Estimated by a model fitted to DFT

Task: estimate the surrogate HSE06 result for the complex formed by O-site C and Be-site Fe in bromellite (beryllium oxide).
Answer: binding energy (positive if they attract) (C_O(-1) + Fe_Be(0) → C_O–Fe_Be(-1)) 2.35 eV

Task: estimate the ML-HSE06 result for the complex formed by N-site F and Si-site Ti in sinoite (disilicon dinitride oxide).
Answer: binding energy (positive if they attract) (F_N(0) + Ti_Si(0) → F_N–Ti_Si(0)) 1.2 eV

Task: estimate the ML-estimated HSE06 result for the complex formed by B-site Mg and the H interstitial in zinc-blende boron arsenide.
Answer: binding energy (positive if they attract) (between neutral defects) 1.93 eV

Q: What does estimated HSE06 give for the complex formed by the C interstitial and the Na interstitial in aluminum nitride?
A: The binding energy (positive if they attract) (between neutral defects) is 3.28 eV.

Task: estimate the ML-estimated HSE06 result for the complex formed by Zr-site Li and Si-site Zn in zirconium silicate (space group I41/amd).
Answer: binding energy (positive if they attract) (Li_Zr(+1) + Zn_Si(+1) → Li_Zr–Zn_Si(+2)) 0.73 eV

Q: What does surrogate HSE06 give for Sr on In's site next to Y on Ga's site in InGaZnO4 (space group P2/m) (an ordered alloy)?
A: The binding energy (positive if they attract) (Sr_In(0) + Y_Ga(0) → Sr_In–Y_Ga(0)) is 0.07 eV.

Q: What does ML-estimated HSE06 give for the complex formed by O-site Ga and Zn-site In in zinc oxide?
A: The binding energy (positive if they attract) (Ga_O(-1) + In_Zn(+1) → Ga_O–In_Zn(0)) is 0.88 eV.

Task: estimate the ML-estimated HSE06 result for the complex formed by Ga-site In and the Cr interstitial in gallium arsenide.
Answer: binding energy (positive if they attract) (In_Ga(0) + Cr_i(+2) → In_Ga–Cr_i(+2)) 0.05 eV

Q: What does surrogate HSE06 give for Au on C's site next to Be on C's site in 4H-SiC (space group P63mc)?
A: The binding energy (positive if they attract) (between neutral defects) is 1.99 eV.

Task: estimate the ML-HSE06 result for the complex formed by Zr-site C and Zr-site Ti in monoclinic zirconia (space group P21/c).
Answer: binding energy (positive if they attract) (C_Zr(0) + Ti_Zr(-1) → C_Zr–Ti_Zr(-1)) 0.47 eV

Task: estimate the estimated HSE06 result for the complex formed by Ga-site Ag and a Ga vacancy in gallium phosphide.
Answer: binding energy (positive if they attract) (between neutral defects) 1.26 eV

Task: estimate the ML-estimated HSE06 result for C on Si's site next to Mg on Si's site in β-Si3N4 (space group P63/m).
Answer: binding energy (positive if they attract) (C_Si(0) + Mg_Si(-1) → C_Si–Mg_Si(-1)) 1.2 eV